compound & space group & functional & E$_{form}$ [eV per atom] \\
\hline
HgPb$_4$ intermetallic & R$\bar{3}$m, rhombohedral & ML-DFT-r2SCAN & 0.05 \\